# ML estimates (not first-principles results)

| Crystal | Space group | Functional | Conduction-band spin-splitting coefficient α [eV Å] |
|---|---|---|---|
| Sr3B4H4N4O5 | C2/c | ML-r2SCAN+SOC | 0.0000 |
| Al2TiO5 | I4122 | ML-r2SCAN+SOC | 0.0539 |
| CuAsCl2 | Pnma | ML-r2SCAN+SOC | 0.0000 |
| KBa2Tl4Zn2F13 | P2/m | ML-r2SCAN+SOC | 0.0000 |
| Rb4Sr3Ag2Se6O18 | R-3m | ML-r2SCAN+SOC | 0.0000 |
| SrGa3Al9O19 | P63/mmc | ML-r2SCAN+SOC | 0.0000 |
| Sr3Nb4O12F2 | R-3m | ML-r2SCAN+SOC | 0.0000 |
| Cu2InScTe2S2 | C2/m | ML-r2SCAN+SOC | 0.0048 |
| C24H38Cu4I6N4Te4 | P-1 | ML-r2SCAN+SOC | 0.0000 |
| Be8B5N10I | Imma | ML-r2SCAN+SOC | 0.0000 |
| K2Mg(SeO3)2 | R-3m | ML-r2SCAN+SOC | 0.0000 |
| Na2HfSe3 | Cmcm | ML-r2SCAN+SOC | 0.0000 |
| Rb2NaClF2 | P4/m | ML-r2SCAN+SOC | 0.0000 |
| C10H17NO3S | P-1 | ML-r2SCAN+SOC | 0.0000 |
| Cs5SnBi2P | P2/c | ML-r2SCAN+SOC | 0.0000 |
| Sb2TeSe2S2N4 | P1 | ML-r2SCAN+SOC | 0.4640 |